Surrogate-model predictions

We ran ML-estimated r²SCAN+rVV10 on cubic YbHg(100) grown on orthorhombic Cu<sub>2</sub>SnTe<sub>3</sub>(010) and found that its work per unit area to separate the interface into two free surfaces is 2.1 J m-2.
When rhombohedral AlF<sub>3</sub>(0001) grown on orthorhombic SrCaGe(001) is calculated with ML-estimated r²SCAN+rVV10, the work per unit area to separate the interface into two free surfaces is 1.6 J m-2.
When Pmmn CuTe(001) on I-42d CuGaS2(110) is calculated with ML-estimated r²SCAN+rVV10 (remark: this method failed a lab check: work of separation), the work per unit area to separate the interface into two free surfaces is 0.2 J m-2.
When cubic Ac(100) grown on hexagonal ThNi<sub>2</sub>(10-11) is calculated with ML-estimated r²SCAN+rVV10, the work per unit area to separate the interface into two free surfaces is 2.1 J m-2.
We ran ML-estimated r²SCAN+rVV10 on cubic TmTl(111) grown on cubic PrN(100) (remark: this method failed a lab check: work of separation) and found that its work per unit area to separate the interface into two free surfaces is 1.4 J m-2.
We ran ML-estimated r²SCAN+rVV10 on Pnma Co2Si(001) on P63/mmc Tm(0001) and found that its work per unit area to separate the interface into two free surfaces is 4 J m-2.
We ran ML-estimated r²SCAN+rVV10 on cubic Li<sub>2</sub>Te(110) grown on tetragonal SnO<sub>2</sub>(110) and found that its work per unit area to separate the interface into two free surfaces is 0.9 J m-2.
When cubic FeCo(110) grown on cubic Pb(110) is calculated with ML-estimated r²SCAN+rVV10, the work per unit area to separate the interface into two free surfaces is 2 J m-2.
We ran ML-estimated r²SCAN+rVV10 on cubic Cr<sub>3</sub>Si(111) grown on tetragonal MoSi<sub>2</sub>(001) and found that its work per unit area to separate the interface into two free surfaces is 4.7 J m-2.
We ran ML-estimated r²SCAN+rVV10 on hexagonal Ho(0001) grown on cubic CoSi<sub>2</sub>(111) and found that its work per unit area to separate the interface into two free surfaces is 4.1 J m-2.
We ran ML-estimated r²SCAN+rVV10 on P63/mmc Ti3Al(0001) on R-3m Ba3P2O8(0001) (remark: this method failed a lab check: work of separation) and found that its work per unit area to separate the interface into two free surfaces is 0.8 J m-2.
When tetragonal Mo<sub>2</sub>N(101) grown on cubic Rb<sub>2</sub>Se(111) is calculated with ML-estimated r²SCAN+rVV10 (remark: this method failed a lab check: work of separation), the work per unit area to separate the interface into two free surfaces is 0.5 J m-2.